According to ML-PBEsol, Ti5Si3 (pentatitanium trisilicide) in P-3m1 has a resistivity at 300 K of 54 μΩ cm.

According to ML-r2SCAN, Zn4CoZr5 in P4/mmm has a resistivity at 300 K of 62 μΩ cm.

At the ML-PBEsol level, Ru3O4 in P2_1/c shows a resistivity at 300 K of 41.6 μΩ cm.

At the ML-r2SCAN level, HfZr4TiZn5Rh in Amm2 shows a resistivity at 300 K of 124 μΩ cm.

According to ML-PBEsol, SnCo8 in I4/mmm has a resistivity at 300 K of 7.5 μΩ cm.

According to ML-PBEsol, NiNbCo2 in Fm-3m has a resistivity at 300 K of 24.6 μΩ cm.

At the ML-r2SCAN level, Zn2Mo3N in P4_132 shows a resistivity at 300 K of 99 μΩ cm.

At the ML-r2SCAN level, Cu2ScP2 in I4/mmm shows a resistivity at 300 K of 21.4 μΩ cm.

At the ML-PBEsol + spin-orbit coupling level, SiRh in P4/nmm shows a resistivity at 300 K of 20.4 μΩ cm.

According to ML-r2SCAN, Rh3Sb2Te2 in Cm has a resistivity at 300 K of 48 μΩ cm.

According to ML-r2SCAN, PtCe in Pnma has a resistivity at 300 K of 41.2 μΩ cm.

At the ML-r2SCAN level, Cr7Si in Pm-3 shows a resistivity at 300 K of 65 μΩ cm.

At the ML-PBEsol level, Bi5Co2CaP in Ia-3 shows a resistivity at 300 K of 87 μΩ cm.

According to ML-r2SCAN, BiHg2Sc in Fm-3m has a resistivity at 300 K of 44.3 μΩ cm.

According to ML-r2SCAN, Sn5Zn5VNbTb2 in P4/mmm has a resistivity at 300 K of 42.3 μΩ cm.

At the ML-r2SCAN level, La6P2N in P2_1/c shows a resistivity at 300 K of 268 μΩ cm.